# Output of a DFT surrogate for real and hypothetical materials (not calculations)

ML-r²SCAN gives v_Ba^{0} in Pd5Ba6O15 [#5] (Ba-rich) a formation energy of 7.70 eV. an ML model of a dielectric-dependent hybrid + SOC predicts that β-Al1.25Ga0.75O3/β-Al1.5Ga0.5O3 on β-Ga2O3(010) (remark: this method failed a lab check) has an electron barrier from the first layer into the second of 0.18 eV. ML-r²SCAN gives RhAg2Mg [#225] a plasma energy in r2SCAN of 5.45 eV. ML-r2SCAN+rVV10 gives K2Sb2Pb4S7 [#35] an electron effective mass of 0.34 electron masses.